Estimated by a model fitted to DFT

- Cu₃Au(111)–Hf-terminated aluminium diboride-structured HfB₂(0001) interface: ML-r2SCAN+rVV10 (remark: this method has passed no lab check, and failed one on pairs that react) interface separation energy 4.21 J/m2
- SrP(10-10)/SrN₆(011) interface: ML-r2SCAN+rVV10 work of separation per unit area 0.75 J/m2
- V₃Ge(100)/Na₃OCl(100) interface: ML-r2SCAN+rVV10 (remark: this method failed a lab check: work of separation) work of separation per unit area 1.87 J/m2
- Hf(10-11)/Au(110) interface: ML-r2SCAN+rVV10 work of separation per unit area 4.23 J/m2
- Pb(111)–Co2Si-structured Ni₂Si(101) interface: ML-r2SCAN+rVV10 (remark: this method has passed no lab check, and failed one on pairs that react) interface separation energy 1.8 J/m2
- body-centered cubic W(110)/FeAs₂(001) interface: ML-r2SCAN+rVV10 (remark: this method failed a lab check: work of separation) work of separation per unit area 3.74 J/m2
- LaMg₂(111)/GaS(0001) interface: ML-r2SCAN+rVV10 (remark: this method failed a lab check: work of separation) work of separation per unit area 0.75 J/m2
- BiOI(001)/Sr₃Ti₂O₇(001) interface: ML-r2SCAN+rVV10 work of separation per unit area 0.31 J/m2
- ilmenite-type CaSnO₃(0001)/BeO(0001)A interface: ML-r2SCAN+rVV10 work of separation per unit area 2.7 J/m2
- NbRu(101)/Sc₂O₂S(0001) interface: ML-r2SCAN+rVV10 (remark: this method failed a lab check: work of separation) work of separation per unit area 1.88 J/m2
- P-62m Pt2Ge(10-11) on P6/mmm SrPd5(10-10): ML-r2SCAN+rVV10 work of separation per unit area 3.13 J/m2
- I4/mcm Ta2B(211) on Fm-3m Pt(100): ML-r2SCAN+rVV10 work of separation per unit area 6.2 J/m2
- NbIr(101)/CoAsS(010) interface: ML-r2SCAN+rVV10 (remark: this method failed a lab check: work of separation) work of separation per unit area 2.5 J/m2
- ScGe₂(021)/hexagonal Si₃N₄(10-10) interface: ML-r2SCAN+rVV10 (remark: this method failed a lab check: work of separation) work of separation per unit area 1.9 J/m2
- VNi₃(001)/Bi₂MgO₆(100) interface: ML-r2SCAN+rVV10 (remark: this method failed a lab check: work of separation) work of separation per unit area 5.39 J/m2
- RbTmO₂(10-14)/SrMoO₄(112) interface: ML-r2SCAN+rVV10 work of separation per unit area 0.79 J/m2
- ScPd₃(110)/HgF₂(100) interface: ML-r2SCAN+rVV10 (remark: this method failed a lab check: work of separation) work of separation per unit area 3.97 J/m2
- IrO₂(101)/BeO₂H₂(001) interface: ML-r2SCAN+rVV10 (remark: this method failed a lab check: work of separation) work of separation per unit area 1.64 J/m2
- hexagonal Co(0001)/NbGa₃(101) interface: ML-r2SCAN+rVV10 work of separation per unit area 3.38 J/m2
- Bi(01-12)/Nb₃B₂(110) interface: ML-r2SCAN+rVV10 work of separation per unit area 2.91 J/m2
- Ag(110)/TiAlN₂(001) [rock salt (100)] interface: ML-r2SCAN+rVV10 work of separation per unit area 1.69 J/m2
- Gd₃NbO₇(010)/MgSe(100) interface: ML-r2SCAN+rVV10 work of separation per unit area 0.78 J/m2
- InTe(100)/ZrN(100) interface: ML-r2SCAN+rVV10 work of separation per unit area 1.18 J/m2
- CuGaTe₂(110)/CsBr(110) interface: ML-r2SCAN+rVV10 work of separation per unit area 0.24 J/m2
- P-6m2 InSe(0001) on P2/c YTaO4(010): ML-r2SCAN+rVV10 work of separation per unit area 0.31 J/m2
- PtSi(101)/Li(111) interface: ML-r2SCAN+rVV10 work of separation per unit area 2.65 J/m2
- Ru(0001)/KAs(001) interface: ML-r2SCAN+rVV10 (remark: this method failed a lab check: work of separation) work of separation per unit area 0.87 J/m2
- TbMg(100)/Ta₂N(0001) interface: ML-r2SCAN+rVV10 work of separation per unit area 3.67 J/m2
- Ru₇B₃(11-20)/SnO₂(100) interface: ML-r2SCAN+rVV10 (remark: this method failed a lab check: work of separation) work of separation per unit area 2.57 J/m2
- Cmc21 Ca3Ti2O7(100) on Pnma CaTiO3(010): ML-r2SCAN+rVV10 work of separation per unit area 2.96 J/m2
- PdSi(101)/Nb₃S₄(11-20) interface: ML-r2SCAN+rVV10 work of separation per unit area 1.26 J/m2
- HfS₃(001)/LuNiSb(110) interface: ML-r2SCAN+rVV10 work of separation per unit area 1.18 J/m2